TiAl₂Mn₂Ru₄Zn₂Sb(102) in #139 by ML-r²SCAN -> surface energy 1.94 J/m²
Cs₂BaThBe₂P₄ in #166 by ML-r²SCAN+rVV10 -> mean electron effective mass 0.58 electron masses
HfSiO4 in I41/amd, Nb on Hf's site by ML-PBE0 (remark: further charges may be stable) -> transition level above valence band (+1/0) 3.85 eV
amorphous Mo90La10 oxide by ML-r²SCAN with HSE06's shift (remark: a learned potential made the glass; this method failed a lab check) -> predicted Tauc gap 3.99 eV
HfTi₂Ni₃PdP₄ in #6 by ML-r²SCAN (remark: without LO-TO splitting) -> highest zone-center phonon frequency 416 cm⁻¹
Ba2InGa3Ge4 in P-4m2 by ML-r²SCAN -> formation energy -0.40 eV per atom
W in #223, dilute limit of Mn doping by ML-r²SCAN -> heat of solution from its element 0.48 eV
1L-SnS₂ contacted by PdBi₂ by ML-r²SCAN+rVV10 -> unrelaxed work of separation 0.43 J/m²
Lu2Ag2In in P4/mbm, (221) surface by ML-r²SCAN -> surface energy 1.20 J/m²
MgPdCu intermetallic in #62 by ML-r²SCAN -> resistivity at 300 K 4.61 μΩ cm
1L-BiOCl contacted by Cr (110) by ML-r²SCAN+rVV10 -> unrelaxed work of separation 1.52 J/m²
ZrGa₂Ge (zirconium gallium germanide) in #123 by ML-r²SCAN -> bulk modulus 103 GPa
eta-Mo₆Fe₆C(100) by ML-r²SCAN -> adsorption energy of Cl by r2SCAN -2.39 eV
La₃SnGa₁₂ intermetallic in #123 by ML-r²SCAN -> formation energy -0.40 eV per atom
Ca₄TaGaPt₁₈ intermetallic in #123 by ML-r²SCAN -> shear modulus 73 GPa
SrMgGa₄ intermetallic in #191, (112̄0)-oriented surface by ML-RPBE -> adsorption energy of O by RPBE -1.01 eV